Machine-learning estimates, not calculations

We ran estimated HSE06 on the Zr_Hf substitutional defect and interstitial Na on neighbouring sites in ferroelectric orthorhombic HfO2 and found that its binding energy (positive if they attract) (between neutral defects) is 0.41 eV.
When a carbon atom at an interstitial site paired with a lithium interstitial in 4H-SiC is calculated with ML-predicted HSE06, the energy gain upon C_i(-1) + Li_i(+1) → C_i–Li_i(0) is 1.93 eV.
When a complex of substitutional Sn on the Al sublattice and an extra, interstitial Fe atom in w-AlN is calculated with ML-predicted HSE06 (remark: shallow levels aren't counted), the transition level above valence band (+3/+2) is 0.52 eV.
When vacancy-mediated tantalum diffusion in Al2O3 (R-3c) (corundum, on Al's site, paired with a vacancy of Al, charge -3) is calculated with ML-estimated r2SCAN, the migration barrier is 2.83 eV.